Estimates, from a fitted model

Table. ML-estimated elastic modulus [GPa].
BaCaB₅H₂ClO₁₀, 93
Yb2Pb2O7, 183
DyO13, 28.0
Nb0.94Zr0.06N0.98, 407
GdP₆, 83
Cu₉Pt, 148
NaAu4Sb2, 32.0
P-4c2 Ge3Ir2, 183
Zr₀.₇₀₈Ti₀.₁₇₇Cr₀.₁₁₂O₀.₀₀₁₈, 91
Ti₂AlC₀.₇N₀.₃, 280
LuIr₄Sn, 233
ordered Sn₀.₂₅Ge₀.₇₅O, 70
ZnTiPt₂Sb₂, 123
Fe₂Si₄Ir, 249
LaIn₃.₇₆Pb₀.₂₄Ni, 91
CuNi₂Si, 178
ScCr₂, 125
CoMoW₃Ni₈, 303
CrZrPNbN4, 319
Nb2SiC, 298
Fm3̄m Fe₀.₁Cr₀.₉N₀.₉₇, 380
NB13C2, 434
Y₅CdSi₂, 108
Rb₄Mg₉, 19.2